Machine-learning estimates, not calculations

SrMg (100) (Pm3̄m) on a HfGe₂ (010) (Cmcm) substrate was studied in estimated r2SCAN+rVV10, where its work of separation equals 2.04 J/m^2.
Pt (001) bonded to B-ended ZrB₂ (0001) was studied in estimated r2SCAN+rVV10 (remark: this method has passed no lab check, and failed one on pairs that react), where its work of separation equals 5.03 J/m^2.
Within estimated r2SCAN+rVV10, Cu₃Sn (021) (Pmmn) on a BeAl₂O₄ (100) (Pnma) substrate (remark: this method failed a lab check: work of separation) is found to have a work of separation of 1.43 J/m^2.
F-43m GaAs(111)A on R-3m KErTe2(0001) was studied in estimated r2SCAN+rVV10, where its work of separation equals 0.27 J/m^2.